Machine-learning estimates, not calculations

According to ML-estimated HSE06, the Ca–N complex (Ca(C)–N(i)) in 4H-silicon carbide (P6_3mc) (remark: shallow levels aren't counted) has a charge-state transition level (3+/2+) referenced to the VBM of 0.23 eV.
At the estimated HSE06 level, the Al–Na complex (AlSi–NaSi) in α-quartz silica (P3_221) shows a binding energy E_b (energy cost of separating the pair) for neutral pair from neutral constituents of 2.11 eV.
According to ML-predicted HSE06, the Ge–Zr complex (GeHf–ZrHf) in hafnon (hafnium silicate) (remark: shallow levels aren't counted) has a charge-state transition level (0/2-) referenced to the VBM of 4.81 eV.
At the surrogate HSE06 level, the Fe–Li complex (FeSc–LiSc) in bixbyite scandia shows a binding energy E_b (energy cost of separating the pair) for Fe(Sc)^× + Li(Sc)^× -> (Fe(Sc)–Li(Sc))^× of 0.82 eV.
According to ML-estimated HSE06, the Si–Be complex (Si(Ga)–Be(i)) in GaN (gallium nitride) (remark: shallow levels aren't counted) has a charge-state transition level (3+/+) referenced to the VBM of 2.81 eV.
At the ML-predicted HSE06 level, the As–Lu complex (AsO–LuHf) in monoclinic hafnia (P2_1/c) shows a binding energy E_b (energy cost of separating the pair) for As(O)^••• + Lu(Hf)′ -> (As(O)–Lu(Hf))^•• of 1.07 eV.
According to ML-estimated HSE06, C on O's site next to Sb on Al's site in θ-Al2O3 (C2/m) (remark: shallow levels aren't counted) has a charge-state transition level (5+/4+) referenced to the VBM of 0.63 eV.
At the ML-predicted HSE06 level, the Te–Cr complex (Te(Si)–Cr(i)) in Si (silicon) shows a binding energy E_b (energy cost of separating the pair) for Te(Si)^× + Cr(i)^× -> (Te(Si)–Cr(i))^× of 0.75 eV.
At the ML-estimated HSE06 level, As(i) migration in ZnO (zinc oxide) (-1 charge state) shows a migration barrier of 1.03 eV.
At the surrogate HSE06 level, the Ca–vacancy complex (CaZn–VS) in zinc-blende ZnS (F-43m) shows a binding energy E_b (energy cost of separating the pair) for n-type limit, E_F = E_c of 0.72 eV.
At the ML-HSE06 level, the Li–Zr complex (LiZn–ZrZn) in ZnSe (zinc selenide) shows a binding energy E_b (energy cost of separating the pair) for Li(Zn)′ + Zr(Zn)^•• -> (Li(Zn)–Zr(Zn))^• of 0.79 eV.
According to ML-estimated HSE06, C(i) migration in β-silicon nitride (neutral) has a migration barrier of 1.16 eV.
At the ML-estimated HSE06 level, the Nb–Cr complex (Nb(Cd)–Cr(i)) in CdTe (cadmium telluride) shows a binding energy E_b (energy cost of separating the pair) for Nb(Cd)^• + Cr(i)^• -> (Nb(Cd)–Cr(i))^•• of -0.09 eV.
At the surrogate HSE06 level, the Ge–Mn complex (GeAl–MnAl) in AlN (aluminum nitride) shows a binding energy E_b (energy cost of separating the pair) for Ge(Al)^• + Mn(Al)^• -> (Ge(Al)–Mn(Al))^•• of -0.46 eV.
According to ML-HSE06, the K–Mn complex (K(i)–Mn(i)) in h-boron nitride (P6_3/mmc) has a binding energy E_b (energy cost of separating the pair) for K(i)′ + Mn(i)^× -> (K(i)–Mn(i))′ of 1.65 eV.
According to estimated HSE06, the S–vacancy complex (SAs–VAs) in AlAs (aluminum arsenide) has a binding energy E_b (energy cost of separating the pair) for neutral pair from neutral constituents of 1.55 eV.
At the ML-estimated HSE06 level, Mo(i) migration in InP (indium phosphide) (+4 charge state) shows a migration barrier of 1.86 eV.
According to surrogate HSE06, the Na–Cr complex (Na(Sn)–Cr(i)) in tetragonal tin monoxide has a binding energy E_b (energy cost of separating the pair) for neutral pair from neutral constituents of 1.39 eV.
At the estimated HSE06 level, the Cl–Sb complex (ClO–SbSr) in tetragonal STO (I4/mcm) shows a binding energy E_b (energy cost of separating the pair) for Cl(O)^• + Sb(Sr)^• -> (Cl(O)–Sb(Sr))^•• of 0.14 eV.
According to estimated HSE06, the Hf–vacancy pair moving on the Be sublattice in wurtzite beryllium oxide (neutral) has a migration barrier of 2.43 eV.
According to ML-predicted HSE06, the Fe–Ni complex (FeZr–NiSi) in zircon (ZrSiO4) (remark: shallow levels aren't counted) has a charge-state transition level (2-/3-) referenced to the VBM of 3.41 eV.
According to ML-estimated HSE06, the As–vacancy pair moving on the O sublattice in MgO (magnesium oxide) (-1 charge state) has a migration barrier of 4.84 eV.
At the estimated HSE06 level, the Ag–vacancy complex (AgTi–VTi) in anatase titanium dioxide (I4_1/amd) shows a binding energy E_b (energy cost of separating the pair) for Ag(Ti)′ + V(Ti)′′′′ -> (Ag(Ti)–V(Ti))′′′′′ of 0.32 eV.
At the ML-HSE06 level, the La–Cu complex (La(In)–Cu(i)) in bixbyite indium(III) oxide (Ia-3) (remark: shallow levels aren't counted) shows a charge-state transition level (2+/+) referenced to the VBM of 1.44 eV.